# Predictions of a model fitted to DFT for real and hypothetical materials

In3CoAs6S11O2 (Pmmn) by ML-HSE06 -> estimated band gap 1.76 eV
actinium hafnium oxide (Ac2Hf2O7) (Fd-3m) by ML-HSE06 -> estimated band gap 5.79 eV
Ta3PoI7 (P3m1) by ML-GW (G0W0 from r²SCAN) -> estimated band gap 1.29 eV
CuIn2AsS2 (I-4m2) by ML-HSE06+D3 -> estimated band gap 0.71 eV
K3Cr2Cl7 (I4/mmm) by ML-HSE06 -> estimated band gap 0.00 eV
Sr7EuZr2Ti6O24 (R3m) by ML-HSEsol -> estimated band gap 1.09 eV
Tc4Os4CN (R-3m) by ML-HSE06 -> estimated band gap 0.00 eV
Sr2Ca4Ge3O12 (R3) by ML-G0W0 with spin-orbit coupling -> estimated band gap 6.35 eV
potassium chromium antimonide (KCrSb) (P4/nmm) by ML-HSE06 -> estimated band gap 0.00 eV
cesium gallium telluride (CsGaTe2) (I4/mcm) by ML-DD-r²SCANH with spin-orbit coupling -> estimated band gap 1.92 eV
Cd3SiTe5 (P4/nmm) by ML-DD-r²SCANH with spin-orbit coupling -> estimated band gap 1.55 eV
magnesium beryllium bismuth oxide (Mg4Be2Bi2O9) (P-4m2) by ML-GW (G0W0 from HSE06) -> estimated band gap 3.29 eV